Ga9Ir3Tm2 [Cmcm] was studied in ML-DFT (r2SCAN), where its R(633 nm) equals 48.7 %.
Within ML-DFT (r2SCAN), ZnCd2S3(112) [Imm2] (from the bulk band edges) is found to have a CBM depth below vacuum of 4.48 eV.